Estimates for ideal, clean interfaces

Compound	Theory	Interfacial work of separation [J m-2]
TiSi2(001) (Fddd) on a cubic Ta(100) substrate	surrogate r2SCAN+rVV10	4.17